crystal; functional; remark; density [g/cm³]
amorphous Al77La14Ca9 oxide; ML-r²SCAN+rVV10; a learned potential made the glass; 3.67